Output of a DFT surrogate for real and hypothetical materials.

Crystal	Space group	System	Method	Result
Nb2Co2Ga	Immm	-	ML-DFT (r2SCAN)	predicted band gap 0.00 eV
LaScNi2Ge2	P-3m1	-	ML-DFT (r2SCAN)	shear modulus 58 GPa
Zr3Zn2	P4/mbm	(110) surface	ML-DFT (r2SCAN)	surface energy 1.87 J/m2
AcBi6Ge5SbTe14	Cm	-	ML-r2SCAN+rVV10	bulk modulus 31.2 GPa